These calculated values have been blurred a little, so none is exact.

Within approximate HSE06 with spin–orbit coupling, the CBO (second layer − the first layer) for the junction between Ga₀.₅₆₂₅In₀.₄₃₇₅Sb and In₀.₁₂₅Al₀.₇₅Ga₀.₁₂₅Sb, (001) orientation, at the in-plane lattice constant of In₀.₃₇₅Ga₀.₆₂₅Sb comes to about 0.7 eV.
The approximate r²SCAN result for the interfacial segregation energy (Ge bulk reference) of interstitial sodium at the interface of germanium grown on (001)-oriented silicon (1.69×10¹⁴ per cm²) is about -0.12 eV.
For a Σ3(112) GB in Mo with O segregated to the large-volume substitutional site in a 2-fold supercell, the segregation energy per defect at the approximate r2SCAN (Ansatz, on a learned potential's structure, grain ang: 15, mesh ang: 48, relaxed ang: 10) level of theory is about 0.02 eV.
Entry for the Cl interstitial at the interface between Si₀.₅Ge₀.₅ and the Ge(001) substrate (0.78×10¹⁴ per cm²) (remark: the alloy is an ordered stand-in): approximate r²SCAN interface segregation energy with respect to a bulk-like site in Si₀.₅Ge₀.₅ = 0.16 eV.
For diffusion of tantalum-site palladium via tantalum vacancies in Ta (Im3̄m, bcc), we find the approximate r²SCAN ΔE_m for 3D migration to be about 1.05 eV.
Applied to a tantalum substitutional on hafnium complexed with a strontium substitutional on hafnium (TaHf–SrHf) in polar orthorhombic HfO₂ (Pca2₁) (remark: some electrons of Sr_Hf–Ta_Hf(-4) may be the host's own), approximate HSE06 gives the (2-/4-) transition level above the valence band as 5.3 eV.
Modelling the junction between CaHf₀.₅Zr₀.₅O₃ and BaGe₀.₇₅Ti₀.₂₅O₃, (001) orientation, at the in-plane lattice constant of CaZr₀.₅Hf₀.₅O₃ (remark: this method failed a lab check: barrier for electrons) with approximate dielectric-dependent hybrid with spin–orbit coupling, one finds that the CBO (second layer − the first layer) is -3.00 eV.
Approximate HSE06 | a native oxygen interstitial complexed with an indium substitutional on gallium (Oᵢ–In(Ga)) in monoclinic Ga₂O₃ | metastable (-/2-) double acceptor level above the valence band | 2.87 eV
Using approximate HSE06, we find that the (0/-) acceptor level below the conduction band for O on C's site next to Sn on C's site in C (Fd-3m) is about 2.05 eV.
Approximate PBE0 puts the (0/-) acceptor level below the conduction band for a titanium substitutional on gallium complexed with a nitrogen substitutional on oxygen (TiGa–NO) in beta-Ga₂O₃ (C2/m) (remark: at or just beyond a band edge in HSE06) at about 0.4 eV.
Estimated binding energy E_b (neutral pair from neutral constituents, positive means attraction) for phosphorus on the indium site complexed with an oxygen substitutional on phosphorus (PIn–OP) in zinc blende InP (approximate HSE06): 1.54 eV.
Approximate r²SCAN | F migration by the vacancy mechanism in GeO2 (P42/mnm, rutile, on O's site, paired with a vacancy of O, charge +3) (remark: The guest and the vacancy have formal charges of one sign, so they may repel, and be kept together only by the definition) | migration barrier along [0 0 1] | about 1.37 eV
Method: approximate r²SCAN; property: interfacial segregation energy (Ge bulk reference); structure: Sn in place of Ge at the interface of GaAs on Ge(001) (1.55×10¹⁴ per cm²); value: about -0.21 eV.
